Predictions of a model fitted to DFT for possibly hypothetical materials:

N8H10 (space group P21/c, No. 14)
functional: ML-r²SCAN with spin–orbit coupling
conduction spin splitting: 0.0 meV

hafnium oxydifluoride (space group Immm, No. 71)
functional: ML-hybrid DFT (HSE06)
predicted least direct gap: 6.59 eV

GeC (space group R3m)
functional: ML-r²SCANh
volume: 11.7 Å³ per atom

CuFeIr6 (space group P4/mmm)
functional: ML-DFT (r2SCAN)
reflectance (633 nm): 74.9 %

Tc2Ge3 (space group P-4c2, No. 116)
functional: ML-r²SCAN shifted to the HSE06 gap
refractive index at 589 nm: 5.36

ZrSc3Si9Pt5 (space group P3m1, No. 156)
functional: ML-DFT (r2SCAN)
net magnetic moment: 0.000 μB per atom

Tl3PtBa2 (space group Fmmm, No. 69)
functional: ML-r²SCAN+rVV10
interband ε2 (1 eV): 26.0

InKS2 (space group I4/mcm, No. 140)
functional: ML-DFT (r2SCAN)
r2SCAN gap without the coupling: 2.70 eV